Machine-learning estimates, not calculations

| formula | symmetry | system | theory | complex binding energy (positive = bound) for Fermi level at the conduction band minimum [eV] |
|---|---|---|---|---|
| rutile GeO2 | P42/mnm | pair made of an As-on-Ge substitution and a Na-on-Ge substitution (As_Ge–Na_Ge) | ML-predicted HSE | 1.16 |